Calculated results with some random noise added

| formula | space group | system | theory | result |
|---|---|---|---|---|
| HfO2 | Pca21 | N-on-O substitution in the first coordination shell of Al substituting for Hf | approximate HSE06 | energy of the +3/+1 transition below the conduction band bottom 4.12 eV |
| HfZrO4 | Pc | complex of aluminum at a hafnium site and interstitial hydrogen, an ordered alloy | approximate HSE06 | 0/-2 transition level relative to the CBM (downward) 1.27 eV |